Surrogate-model predictions

zinc-blende CdTe (F-43m), Mo on Cd's site next to interstitial Cl
functional: ML-predicted HSE06
remark: shallow levels aren't counted
charge-state transition level (2+/1+) referenced to the VBM: 0.13 eV

c-BN, Fe substituting for B next to K at an interstitial site
functional: surrogate HSE06
pair binding energy (energy released on pairing) for (Fe(B)–Kᵢ)• from Fe(B)× + Kᵢ•: 0.43 eV